Estimates, from a fitted model

For each compound: ML-estimated E_g [eV]; ML-estimated volume per atom V₀ [Å³/atom]; ML-estimated bulk modulus [GPa]; ML-estimated Debye temperature [K]; ML-estimated coefficient of thermal conductivity [W/(m K)]
P5As0.9Cl0.1: 0.8, 22, 24, 294, 6.8
Pr(InSe2)3: 1.0, 26, 49, 204, 0.62
Ta7Cr3S3.8O15.2: 0.74, 13.0, 140, 357, 2.28
Co0.4Ge0.6S: 0.8, 17.8, 46, 290, 4.51
Ca4Si2Bi6S3O26: 4.0, 13.6, 71, 327, 1.05
Zn2PBr (No. 33): 2.8, 23, 45, 258, 2.95
CoAgSe2: 0.42, 19.0, 73, 207, 4.44
GdTe2Tl: 1.0, 34, 32, 153, 0.86
Ta0.95Nb0.05Cu3Se4: 2.4, 22, 39, 217, 3.34
Be0.98Hg0.02S: 4.1, 14.5, 100, 638, 38.7
Cd3Si2Ag2S8: 2.7, 22, 53, 237, 0.71
AlSi14N: 0.9, 18.9, 100, 571, 10.7
HoAuZrSe4: 0.9, 25, 63, 187, 0.88
Ba0.9Eu1.1ZnWO6: 2.2, 13.2, 130, 345, 1.87
Li0.94Rb0.06H4C6NO3: 3.4, 10.2, 19, 335, 2.12
Al0.7Ga0.3HoS3 (Pnma): 2.9, 21, 71, 309, 1.35
Ba0.94Ca0.06ZnBiF: 0.52, 25, 45, 193, 1.23
La5P2S9Br3: 3.0, 25, 46, 242, 1.11
K3Li0.5Na0.5Sn3Se8: 2.1, 30, 17, 157, 0.61
KBiSeTe (No. 129): 0.62, 33, 32, 177, 0.65
O2RbSb: 3.0, 21, 26, 201, 1.55
CoSi0.3As0.7S3: 1.2, 19.3, 42, 300, 2.09
Gd1.91O3Y0.09: 5.5, 15.7, 130, 377, 4.15
KBaP0.96Ge0.04Se4: 2.6, 31, 19, 164, 0.84
Cd0.6Sr0.4Co2O4: 1.4, 10.9, 170, 418, 4.38
Cd0.12Hg0.88Te: 0.14, 34, 43, 138, 0.87
YbCeSc6Se12: 1.1, 24, 66, 269, 1.27
Ba1.6Ca0.4ErCl7: 6.8, 28, 32, 210, 0.72
Bi0.5Sb1.5Te2S: 0.33, 30, 42, 182, 0.76
CsLi2Ca3H9: 4.3, 13.4, 31, 461, 3.13
TbSb3Pb3S3O6: 1.7, 19.3, 52, 218, 0.96
CdIn4As4S: 0.59, 27, 58, 226, 4.82